Calculated results with some random noise added

approximate HSE06 gives substitutional F on the O sublattice beside a F atom occupying an O site in α-Al2O3 a complex binding energy for total charge +2 of -0.27 eV.

approximate HSE06 predicts that N substituting for O adjacent to Al at a site normally held by Si in α-quartz SiO2 (remark: the host may rearrange around Al_Si–N_O(+2)) has a Fermi-level-dependent binding energy at the valence band's top of 2 eV.